## Nb3Ru5B2 (P4/mbm)
ML-r²SCAN results
elastic anisotropy index Aᵁ: 0.06

## AlSe3 (P1)
ML-HSE06+D3 results
mean atomic volume: 26 Å^3/atom

## Li6Sn2S5 (P-3m1), evaluated at temperature T = 300 K
ML-r²SCAN results
lattice thermal conductivity along [001]: 1.0 W m⁻¹ K⁻¹

## Rb3TlCa2F8 (P-3m1)
ML-r2SCAN + spin-orbit coupling results
r2SCAN E_g w/ SOC: 4.7 eV

## Mg4Mn5Te3O18 (C2/c)
ML-r2SCAN+U shifted to the HSE06 gap results
estimated absorption threshold measured from the band-gap energy: 0.96 eV

## Rb2CrH5 (P4/mmm)
ML-r²SCAN results
effective mass of electrons in the (001) plane: 1.9 m0

## CaCo4H (P6/mmm)
ML-r²SCAN results
average interband ε₂ between 800 and 2500 nm: 38

## ZrGe3PtF14 (P1)
ML-r2SCAN+rVV10 results
estimated hydrostatic deformation potential of the gap (dE_g/dlnV): 0.8 eV

## La2NiTiS5 (Cmc21)
ML-r²SCAN results
calculated density: 5.0 g/cc

## BaO3 (P21212)
ML-r2SCAN+rVV10 results
splitting of the top two valence bands: 0.00 eV

## CoMo2CuGa4 (R-3m)
ML-r²SCAN results
Debye temperature: 400 K

## NiRu12B6 (P1), neutral vacancy on the Ni sublattice (V_Ni), Ni-rich
ML-r²SCAN results
E_f (unrelaxed): 1.5 eV

## Na15CaIn4O9F11 (R3m)
ML-r²SCAN results
electron effective mass including polaronic renormalisation: 0.9 m0

## Sr2Sc2O5 (Ima2)
ML-r2SCAN+U results
F_vib including zero-point energy at 100 K: 55 meV per atom

## B13H11Zr3O2 (P-1)
ML-r2SCAN+rVV10 shifted to the HSE06 gap results
optical anisotropy Δn in the long-wavelength limit: 0.4

## Rh4IrO2 (C2/m)
ML-r²SCAN results
μ_0M_s: 0.02 T

## CaZnPt (P4/nmm)
ML-r²SCAN results
elastic constant C33: 107 GPa

## AuGaSiF6 (P2)
ML-r²SCAN results
cohesive energy per atom: 4.4 eV per atom

## InH2(BH4) (C2/c)
ML-r2SCAN+rVV10 results
elastic constant C33: 25 GPa

## Sr2NiAu3Ga4 (P-4m2)
ML-r²SCAN results
real part of the dielectric function at 633 nm: -12

## Sc2HfRh3Si3 (Amm2)
ML-r²SCAN results
modulus of elasticity: 236 GPa

## ordered Ga0.875Al0.125Sb (F-43m)
ML-r2SCAN+rVV10 results
Debye characteristic temperature from the first moment of the phonon spectrum: 298 K

## Ag2BiBO4 (Fmm2)
ML-r²SCAN results
splitting of the top two valence bands: 0.47 eV

## Ba4La2U4Fe2O21 (I4/m)
ML-r2SCAN+U results
μ_0M_s: 0.06 T